Formula	Theory	Remark	Predicted band gap energy by the Tauc method [eV]
glassy (SiO₂)₀.₉₄₂(Bi₂O₃)₀.₀₅₈	ML-r²SCAN with HSE06's shift	a learned potential made the glass; this method failed a lab check	5.43
glassy SiO₂–TiO₂ (71 mol% SiO₂, 29 mol% TiO₂)	ML-r²SCAN with HSE06's shift	a learned potential made the glass; this method failed a lab check	4.85
glassy (HfO₂)₀.₈₉₅(La₂O₃)₀.₀₅₃(ZrO₂)₀.₀₅₃	ML-r²SCAN with HSE06's shift	a learned potential made the glass; this method failed a lab check	5.45
glassy (HfO₂)₀.₇₅(B₂O₃)₀.₂₅	ML-r²SCAN with HSE06's shift	a learned potential made the glass; this method failed a lab check	5.80
amorphous Sb61In39 oxide	ML-r²SCAN with HSE06's shift	a learned potential made the glass; this method failed a lab check	2.48
amorphous Al54Si33Sc13 oxynitride with 10% N	ML-r²SCAN with HSE06's shift	a learned potential made the glass; this method failed a lab check	5.49
amorphous As14S53Te25Se8	ML-r²SCAN with HSE06's shift	a learned potential made the glass; this method failed a lab check	1.14
amorphous Sb60Ge21Ga19	ML-r²SCAN with HSE06's shift	a learned potential made the glass; this method failed a lab check	0.27
amorphous Pb92Ta8 oxide	ML-r²SCAN with HSE06's shift	a learned potential made the glass; this method failed a lab check	2.76
amorphous Si51Al25Y24 oxynitride with 28% N	ML-r²SCAN with HSE06's shift	a learned potential made the glass; this method failed a lab check	5.02
glassy (MgO)₀.₇₇₈(Al₂O₃)₀.₀₈₁(TiO₂)₀.₁₄₁	ML-r²SCAN with HSE06's shift	a learned potential made the glass; this method failed a lab check	4.52
amorphous Al46Si44B10 oxynitride with 41% N	ML-r²SCAN with HSE06's shift	a learned potential made the glass; this method failed a lab check	5.17
glassy Ge₁₆Te₃₅Se₄₉ (at.%)	ML-r²SCAN with HSE06's shift	a learned potential made the glass; this method failed a lab check	1.04
amorphous Ni55In32Ta13 oxide	ML-r²SCAN with HSE06's shift	a learned potential made the glass; this method failed a lab check	3.36
glassy Al₀.₅₁B₀.₄₉O₀.₆₉N₀.₅₄	ML-r²SCAN with HSE06's shift	a learned potential made the glass; this method failed a lab check	4.98
amorphous Co87Ti13 oxynitride with 9% N	ML-r²SCAN with HSE06's shift	a learned potential made the glass; this method failed a lab check	3.60
glassy Sb₄₁Te₃₃S₂₆ (at.%)	ML-r²SCAN with HSE06's shift	a learned potential made the glass; this method failed a lab check	0.92
glassy (P₂O₅)₀.₆₆₇(SiO₂)₀.₃₃₃	ML-r²SCAN with HSE06's shift	a learned potential made the glass; this method failed a lab check	7.41
amorphous Si51Ge5Se44	ML-r²SCAN with HSE06's shift	a learned potential made the glass; this method failed a lab check	1.73
amorphous Sb10Ge5Te85	ML-r²SCAN with HSE06's shift	a learned potential made the glass; this method failed a lab check	0.48
glassy Al₃₅Ge₂₃Se₄₂ (at.%)	ML-r²SCAN with HSE06's shift	a learned potential made the glass; this method failed a lab check	1.55
glassy (WO₃)₀.₆₃(ZnO)₀.₃₁(SiO₂)₀.₀₆	ML-r²SCAN with HSE06's shift	a learned potential made the glass; this method failed a lab check	4.23
glassy (BaO)₀.₄₄(ZrO₂)₀.₄₂(HfO₂)₀.₁₄	ML-r²SCAN with HSE06's shift	a learned potential made the glass; this method failed a lab check	5.19
glassy TeO₂–GeO₂–SiO₂ (64 mol% TeO₂, 19 mol% GeO₂, 17 mol% SiO₂)	ML-r²SCAN with HSE06's shift	a learned potential made the glass; this method failed a lab check	3.78